Estimates, from a fitted model

The room-temperature ML-estimated volume per atom for Sr(AsF6)2 is approximately 14.5 Å³ per atom.

The ML-estimated average volume per atom of Cu3WSeBr4Cl6 is usually quoted as 24.7 Å³.

Does anyone have the ML-estimated mean atomic volume of SrTl3 handy?
It's 30 Å³.

Caption: CoAsH4BrO3 unit cell. ML-estimated volume per atom: 12.18 Å³.